Machine-learning estimates, not calculations

- baddeleyite-type hafnium oxide, Be–S complex (BeHf–SO): estimated hybrid DFT (HSE06) (remark: shallow levels aren't counted) transition level above valence band (+6/+4) 0.66 eV
- θ-Al2O3 in C2/m, Ta on Al's site next to a vacancy of Al: surrogate hybrid DFT (HSE06) (remark: shallow levels aren't counted) transition level above valence band (+2/+1) 0.23 eV
- zinc-blende gallium antimonide in F$\bar{4}$3m, Fe–S complex (FeGa–SSb): surrogate hybrid DFT (HSE06) binding energy (positive if they attract) (Fe_Ga(-1) + S_Sb(+1) → Fe_Ga–S_Sb(0)) 0.62 eV
- rutile GeO2 in P42/mnm, interstitial H next to interstitial H: ML-predicted hybrid DFT (HSE06) binding energy (positive if they attract) (between neutral defects) 0.23 eV
- m-zirconia, C replacing O neighboring the vanadium interstitial: ML-predicted hybrid DFT (HSE06) binding energy (positive if they attract) (between neutral defects) 3.5 eV
- β-gallium oxide, diffusion of interstitial Fe, q=0: surrogate DFT (r2SCAN) migration barrier 0.24 eV
- 3C-silicon carbide, V$_\text{Si}$-mediated Ni$_\text{Si}$ diffusion, q=-2: surrogate DFT (r2SCAN) migration barrier 3.68 eV
- β-silicon nitride, Li–Zn complex (LiSi–ZnSi): ML-estimated hybrid DFT (HSE06) (remark: shallow levels aren't counted) transition level above valence band (-3/-4) 2.83 eV
- α-gallium nitride, As–K complex (AsN–KGa): ML-estimated hybrid DFT (HSE06) binding energy (positive if they attract) (Fermi level at the valence band's top) 1.73 eV
- cubic indium oxide, Al–Mn complex (AlIn–MnIn): ML-predicted hybrid DFT (HSE06) binding energy (positive if they attract) (between neutral defects) 0.01 eV
- InGaZnO$_4$ (IGZO) in P2/m, Be–N complex (Be$_\text{Ga}$–N$_\text{i}$), an ordered alloy: ML-predicted hybrid DFT (HSE06) binding energy (positive if they attract) (Be_Ga(-1) + N_i(+2) → Be_Ga–N_i(+1)) 1.98 eV
- C in Fd-3m, O on C's site next to interstitial K: ML-predicted hybrid DFT (HSE06) binding energy (positive if they attract) (O_C(-2) + K_i(+1) → O_C–K_i(-1)) 5.13 eV
- wurtzite aluminum nitride in P6$_3$mc, Mn–O complex (Mn$_\text{Al}$–O$_\text{i}$): surrogate hybrid DFT (HSE06) (remark: shallow levels aren't counted) transition level above valence band (0/-1) 2.61 eV
- CuAu-I ordered InGaAs2 in P-4m2, Te on As's site next to Zn on Ga's site, an ordered alloy: surrogate hybrid DFT (HSE06) binding energy (positive if they attract) (Te_As(+1) + Zn_Ga(-1) → Te_As–Zn_Ga(0)) 0.44 eV
- B1 magnesium oxide, Na–Zr complex (NaMg–ZrMg): estimated hybrid DFT (HSE06) (remark: shallow levels aren't counted) transition level above valence band (0/-1) 5.96 eV